Estimated by a model fitted to DFT

| compound | space group | system | functional | result |
|---|---|---|---|---|
| monoclinic HfO2 | P21/c | Ba replacing a Hf atom paired with C on the Hf site | ML-predicted HSE06 | energy released by the reaction Ba_Hf(0) + C_Hf(+1) → Ba_Hf–C_Hf(+1) 2.19 eV |
| theta-Al2O3 | - | nearest-neighbour pair of an interstitial Cl atom and an extra Be atom between lattice sites | surrogate HSE06 | binding energy of the complex formed via Be_i(+2) + Cl_i(+1) → Be_i–Cl_i(+3) -0.69 eV |
| SiC | - | Ni in interstitial configuration, q = +1, 4H | ML-r2SCAN | diffusion barrier 1.63 eV |
| Si | Fd-3m | -1 state of interstitially diffusing Cl, diamond-cubic | estimated HSE06 | hopping barrier for long-range diffusion 1.23 eV |
| monoclinic ZrO2 | - | empty Zr lattice site next to Fe at an interstitial site | ML-HSE06 | association energy for v_Zr(-2) + Fe_i(+1) → v_Zr–Fe_i(-1) 4.6 eV |